Predictions of a model fitted to DFT for materials that may not exist (not calculations)

Q: What does ML-r2SCAN+rVV10 give for La5SiNi4I3(131) in C222, No. 21?
A: The specific surface energy is 0.75 J/m2.

Task: estimate the ML-r2SCAN+rVV10 with HSE06 band edges result for the tetragonal AgIn5Se8(001)/orthorhombic ScAlN2(100) [wurtzite (11-20)] interface.
Answer: VBO (film − the substrate) -0.37 eV

Q: What does ML-r2SCAN+rVV10 give for amorphous IGTO (Sn:Ga:In = 53:36:11) (remark: a learned potential made the glass)?
A: The elastic modulus is 128 GPa.

Task: estimate the ML-r2SCAN result for CoGaAl2O6 in P-421m.
Answer: formation energy -2.49 eV per atom

Q: What does ML-PBEsol give for Ti6PdAu in Pm-3, No. 200?
A: The B_0 is 151 GPa.

Q: What does ML-r2SCAN give for Y3BiO4Cl4 in P-31c, No. 163?
A: The electron effective mass m* is 1.57 m₀.

Q: What does ML-r2SCAN give for the (111) surface of Sc4RuCu3 in P4/mmm?
A: The specific surface energy is 1.62 J/m2.

Task: estimate the ML-r2SCAN+rVV10 with HSE06 band edges result for the tetragonal ThOS(001)/tetragonal BaAu2O4(100) interface, coincidence cell 2.
Answer: VBO (film − the substrate) 0.56 eV

Q: What does ML-r2SCAN+rVV10 give for low-BaSi2O5(100) grown on rhombohedral Ni3C(10-14) (remark: this method failed a lab check)?
A: The W_sep is 1.15 J/m2.

Q: What does ML-r2SCAN+rVV10 give for CsBa2US5(011) in Immm, No. 71?
A: The ionization potential (IP) is 3.95 eV.

Q: What does ML-r2SCAN give for MgTi9Ni2N6O12 in P-1, No. 2?
A: The predicted band-gap energy is 1.13 eV.

Q: What does ML-r2SCAN+rVV10 give for amorphous Sn56Zn28Ge16 oxide (remark: a learned potential made the glass)?
A: The elastic modulus is 111 GPa.

Q: What does ML-r2SCAN with HSE06 band edges give for Nb replacing Sn (Nb_Sn) in Ba2SnO4 in P21/c, No. 14 (remark: further charges may be stable)?
A: The trap level E_t − E_v (1+/0) is 3.93 eV.

Q: What does ML-HSE06 give for amorphous Se-S-Si-Sb-Ge (26 at.% S, 18 at.% Si, 16 at.% Sb and 9 at.% Ge, balance Se) (remark: a learned potential made the glass)?
A: The predicted energy gap excluding band tails is 2.35 eV.

Q: What does ML-r2SCAN with HSE06 band edges give for the TaRh3/diamond(100) contact (remark: this method failed a lab check)?
A: The Schottky barrier height for electrons is 4.33 eV.

Task: estimate the ML-r2SCAN+rVV10 result for the antimonene monolayer/PtTe interface.
Answer: unrelaxed work of separation W_sep 0.39 J/m2